Estimates, from a fitted model

# ML-estimated formation enthalpy [eV/atom]; ML-estimated Debye characteristic temperature [K]; ML-estimated compression modulus [gigapascals]
intermetallic Mg3InNi2 is -0.21 320 73
thallium hexafluorogermanate is -2.3 160 22.3
titanium copper tungsten oxide (Ti2CuWO8) is -2.5 480 171
VCo5 is -0.08 490 195
K2Pd(IBr2)2 is -1.0 130 15.6
Hf0.2Zr0.8P2 (space group Fd-3m) is -1.1 500 138
EuTi2Co2O7 is -2.7 490 163
C2Se3 is 0.43 160 13.8
gallium oxide (Ga4O7) (space group P-1) is -2.2 550 186
gallium oxide (Ga3O4) is -2.2 540 176
Mo0.36Pt2.64 is -0.12 260 273
Zr2N2O (space group Cmc21) is -2.4 530 202
SeBr2 is -0.21 120 10.1
thallium indium hydride (Tl2InH5) is 0.20 150 20.3
Rb2LiNdCl6 (space group Fm-3m) is -2.4 200 21.9
Ag2Pt is -0.03 260 158
Sc2O2Hf2 is -2.2 390 146
lanthanum neodymium oxide (La1.5Nd0.5O3) is -3.7 350 122
tantalum arsenide (TaAs3) is -0.42 380 128
intermetallic LiMnGa2 is -0.24 360 67
GdB2ClO4 is -3.0 430 90
intermetallic SrAu3 is -0.50 170 78
calcium gadolinium gallium nitride (Ca12Gd3Ga2N13) is -1.2 410 89
Si2S3 is -0.73 260 19.1